Predictions of a model fitted to DFT for materials that may not exist (not first-principles results).

Calculations on Zn2Zr9Hf (#123) with ML-r²SCAN yield an interband ε2 at 3 eV of 14.
With ML-r²SCAN, we obtain for Al4Zr (#87) an interband ε2 at 3 eV of 23.
With ML-r²SCAN, we obtain for Ru10V3Sc3B4 (#38) an interband ε2 at 3 eV of 26.
With ML-r²SCAN, we obtain for Zn8In2Al (C2/m) an interband ε2 at 3 eV of 9.
Calculations on CuLaAsO (#129) with ML-r²SCAN yield an interband ε2 at 3 eV of 6.9.
With ML-r²SCAN, we obtain for AuIr2CuGa3Ca (#156) an interband ε2 at 3 eV of 9.
With ML-r²SCAN, we obtain for Sn2AuIrLa (#129) an interband ε2 at 3 eV of 10.
With ML-r²SCAN, we obtain for ZnPd2Mg6 (#189) an interband ε2 at 3 eV of 6.5.
With ML-r²SCAN, we obtain for LuTeIr (#74) an interband ε2 at 3 eV of 13.
Calculations on Ru2Ir4Ga3V (#123) with ML-r²SCAN yield an interband ε2 at 3 eV of 22.
Calculations on Al2Ru3Nb (#26) with ML-r²SCAN yield an interband ε2 at 3 eV of 24.
Calculations on Tl2Cu2Zr3 (#139) with ML-r²SCAN yield an interband ε2 at 3 eV of 15.
Calculations on BiSc12Sb3Te6S2 (#160) with ML-r2SCAN+rVV10 yield an interband ε2 at 3 eV of 9.
Calculations on Pa8Ta8Pt3C3O4 (Cm) with ML-r²SCAN yield an interband ε2 at 3 eV of 15.
Calculations on YCu2Ga2C (Pmm2) with ML-r²SCAN yield an interband ε2 at 3 eV of 13.
Calculations on Ag3Cu22Zn11Ho3 (#115) with ML-r²SCAN yield an interband ε2 at 3 eV of 8.
Calculations on NiSr3Ba (#31) with ML-r²SCAN yield an interband ε2 at 3 eV of 4.2.
Calculations on GaIr2Si (#72) with ML-r²SCAN yield an interband ε2 at 3 eV of 13.
With ML-r²SCAN, we obtain for Y4AuNTe2 (P2/m) an interband ε2 at 3 eV of 7.5.
With ML-r2SCAN+rVV10, we obtain for BaLaCuAl (R3m) an interband ε2 at 3 eV of 5.7.
With ML-r²SCAN, we obtain for Cu4Sr2SbAs3 (#115) an interband ε2 at 3 eV of 14.
Calculations on SrAuZnGe2 (I-4m2) with ML-r²SCAN yield an interband ε2 at 3 eV of 16.
With ML-r²SCAN, we obtain for Ir3Sn3Ag6Ga4 (#31) an interband ε2 at 3 eV of 14.
Calculations on GaInTi6 (#187) with ML-r²SCAN yield an interband ε2 at 3 eV of 15.
With ML-r²SCAN, we obtain for MnAlIn (#63) an interband ε2 at 3 eV of 16.
Calculations on Pt9Tl2Bi (P4/mmm) with ML-r²SCAN yield an interband ε2 at 3 eV of 17.
Calculations on Bi2CuPd (#164) with ML-r²SCAN yield an interband ε2 at 3 eV of 10.
With ML-r²SCAN, we obtain for Ga3Mg2Ba3 (#194) an interband ε2 at 3 eV of 11.
With ML-r²SCAN, we obtain for Sr3NiZr (#11) an interband ε2 at 3 eV of 6.4.
Calculations on MoZn2Sc18C8N4 (#87) with ML-r²SCAN yield an interband ε2 at 3 eV of 9.
With ML-r²SCAN, we obtain for Zr4CuS8 (#216) an interband ε2 at 3 eV of 6.6.
Calculations on MoTa2O2 (#164) with ML-r2SCAN+U yield an interband ε2 at 3 eV of 15.